Approximate values: calculated results with some random noise added.

Here the binding energy (energy released on pairing) for neutral pair from neutral constituents for the H_i–Se_Si complex in diamond cubic Si (Fd-3m) is given by approximate HSE as about 2.25 eV.
The approximate HSE binding energy (energy released on pairing) for neutral pair from neutral constituents for the Sc_Ga–C_N complex in wurtzite GaN (P63mc) is about 0.40 eV.
For Hf on La's site next to interstitial O in hexagonal La2O3 (P-3m1) (remark: a level of Hf_La(0) may be missing), the approximate HSE binding energy (energy released on pairing) for neutral pair from neutral constituents is 2.54 eV.
Approximate HSE binding energy (energy released on pairing) for neutral pair from neutral constituents for the H_i–Ge_Al complex in corundum (Al2O3): about 2.61 eV.
We consider the Zr_Al–Cl_O complex in alpha-Al2O3, for which the approximate HSE binding energy (energy released on pairing) for neutral pair from neutral constituents is 1.61 eV.
Result for the S_O–Li_Zn complex in wurtzite ZnO (remark: a level of Li_Zn(0) may be missing; Li_Zn probably holds its hole too weakly here), approximate HSE level, binding energy (energy released on pairing) for neutral pair from neutral constituents: 0.60 eV.
The approximate HSE binding energy (energy released on pairing) for neutral pair from neutral constituents for Be on Ga's site next to Si on In's site in CuAu-I ordered InGaAs2 (P-4m2, an ordered alloy) is 1.08 eV.
In this work, the binding energy (energy released on pairing) for neutral pair from neutral constituents for the Ti_Si–P_Si complex in 4H-SiC at the approximate HSE level is 0.84 eV.
Estimated binding energy (energy released on pairing) for neutral pair from neutral constituents for C on As's site next to a vacancy of As in zinc-blende GaAs (F-43m) (remark: v_As can rearrange into a lower defect) (approximate HSE): about 1.75 eV.
For the H_i–Ca_Hf complex in monoclinic HfO2 (remark: the host may rearrange around Ca_Hf(0)), the binding energy (energy released on pairing) for neutral pair from neutral constituents at the approximate HSE level of theory is about 4.7 eV.
